Surrogate-model predictions for known or invented materials:

[ML-DFT-HSE06] Sr2Nb3O8 [C2/m], (110) surface, from the bulk band edges: VBM depth below vacuum = 3.45 eV
[ML-DFT-r2SCAN] La3Be2P4N11 [P4bm], (201) surface, from the bulk band edges: VBM depth below vacuum = 5.15 eV
[ML-DFT-r2SCAN] GeW3O8 [Ibam], (010) facet, from the bulk band edges: VBM depth below vacuum = 5.93 eV
[ML-r2SCAN+rVV10] KCeO2 [R-3m], (13-41) surface, from the bulk band edges: VBM depth below vacuum = 1.92 eV
[ML-r2SCAN+rVV10] TeO(SeO4)2 [P21/c], (100) facet, from the bulk band edges: VBM depth below vacuum = 9.56 eV
[ML-DFT-r2SCAN] KNd2NbO6 [P21/c], (210) facet, from the bulk band edges (remark: 4f levels left out): VBM depth below vacuum = 5.85 eV
[ML-r2SCAN+rVV10] Al4In3Ga2As9 [P21/m], (301) surface, from the bulk band edges: VBM depth below vacuum = 5.17 eV
[ML-r2SCAN+rVV10] Li2TeS3 [Cmc21], (100) facet, from the bulk band edges: VBM depth below vacuum = 5.89 eV
[ML-r2SCAN+rVV10] ScHf6Cl18 [R-3], (10-14) facet, from the bulk band edges: VBM depth below vacuum = 4.54 eV
[ML-DFT-HSE06] Ca2Y5Zr2O13F [P3m1], (10-10) facet, from the bulk band edges: VBM depth below vacuum = 6.43 eV
[ML-DFT-r2SCAN] K6Mn3In4Ge3S18 [P21/c], (110) facet, from the bulk band edges: VBM depth below vacuum = 4.75 eV
[ML-DFT-HSE06] C6H6NiN10B2S [P-1], (102) facet, from the bulk band edges: VBM depth below vacuum = 6.69 eV
[ML-DFT-r2SCAN] BiCu2SbS4 [Pmc21], (010) surface, from the bulk band edges: VBM depth below vacuum = 5.11 eV
[ML-DFT-r2SCAN] CaGe2S5 [Cmce], (001) facet, from the bulk band edges: VBM depth below vacuum = 6.37 eV
[ML-DFT-HSE06] MgNb2O6 [Pbcn], (010) facet, from the bulk band edges: VBM depth below vacuum = 8.56 eV
[ML-DFT-r2SCAN] AlBN2 [Pmc21], (010) facet, from the bulk band edges: VBM depth below vacuum = 5.78 eV